Predictions of a model fitted to DFT for known or invented materials (not first-principles results):

With ML-r2SCAN+U, we obtain for Ag$_2$NiPdF$_8$ (P2/m) an elastic constant (C13) of 32 GPa.
With ML-r2SCAN+rVV10, we obtain for Ba$_4$Y$_4$SnSbTe$_4$S$_2$ (Cmmm) an elastic constant (C13) of 35 GPa.